Within ML-r²SCAN, orthorhombic BaSr$_2$Ga$_2$Si$_2$ in Immm, no. 71 is found to have an estimated energy gap of 0.00 eV.